compound; theory; remark; ΔE_f [eV/atom]
amorphous Hf86Si7La7 oxide; ML-r2SCAN+rVV10; a learned potential made the glass; -3.69
amorphous Ta25Te33Se42; ML-r2SCAN+rVV10; a learned potential made the glass; -0.48
amorphous Nb12P9C74H5 (2.002 g/cm3); ML-r2SCAN+rVV10; a learned potential made the glass; 0.32
amorphous Si0.86Zr0.14O1.217N0.522; ML-r2SCAN+rVV10; a learned potential made the glass; -2.39
amorphous Si66B7C21N6 (at.%, 2.027 g/cm3); ML-r2SCAN+rVV10; a learned potential made the glass; 0.28
amorphous (SiO2)0.53(TiO2)0.47; ML-r2SCAN+rVV10; a learned potential made the glass; -3.09
Fe66Si25B9 glass; ML-DFT-r2SCAN; a learned potential made the glass; -0.07
amorphous Si0.81La0.13B0.06O1.409N0.331; ML-r2SCAN+rVV10; a learned potential made the glass; -2.63
Ba84P16 glass (2.406 g/cm3); ML-r2SCAN+rVV10; a learned potential made the glass; -0.31
amorphous (SiO2)0.718(B2O3)0.231(Al2O3)0.051; ML-r2SCAN+rVV10; a learned potential made the glass; -2.83
amorphous Si92Bi8 oxide; ML-r2SCAN+rVV10; a learned potential made the glass; -2.89
amorphous (SiO2)0.771(Ga2O3)0.117(ZnO)0.112; ML-r2SCAN+rVV10; a learned potential made the glass; -2.65
amorphous (Ta2O5)0.709(HfO2)0.171(TiO2)0.12; ML-r2SCAN+rVV10; a learned potential made the glass; -3.11
amorphous (SiO2)0.6(SrO)0.35(ZrO2)0.05; ML-r2SCAN+rVV10; a learned potential made the glass; -3.17
amorphous (ZrO2)0.518(TiO2)0.306(Ta2O5)0.141(Lu2O3)0.035; ML-r2SCAN+rVV10; a learned potential made the glass; -3.42
amorphous Ga34Te66; ML-r2SCAN+rVV10; a learned potential made the glass; -0.22
amorphous (SiO2)0.67(B2O3)0.117(ZnO)0.212; ML-r2SCAN+rVV10; a learned potential made the glass; -2.66
amorphous (ZrO2)0.793(SrO)0.12(Al2O3)0.049(Nb2O5)0.038; ML-r2SCAN+rVV10; a learned potential made the glass; -3.55
amorphous Ti9Si61N30; ML-DFT-r2SCAN; a learned potential made the glass; -0.47
amorphous (SiO2)0.876(Li2O)0.124; ML-r2SCAN+rVV10; a learned potential made the glass; -2.90
amorphous In55Zn29Ge16 oxide; ML-r2SCAN+rVV10; a learned potential made the glass; -1.72
Zn82Nb18 glass; ML-DFT-r2SCAN; a learned potential made the glass; 0.06
amorphous In56Zn26Ti14Ga4 oxide; ML-r2SCAN+rVV10; a learned potential made the glass; -1.99
amorphous Ge16Te67S17; ML-r2SCAN+rVV10; a learned potential made the glass; 0.01